ML estimates (not first-principles results)

| Formula | Space group | Case | Functional | Result |
|---|---|---|---|---|
| Ag2HgAsP | Cmc21 | - | ML-r2SCANh | energy of formation 0.1 eV/atom |
| HoTl | Pm-3m | (111) surface | ML-r2SCAN | work function 3.7 eV |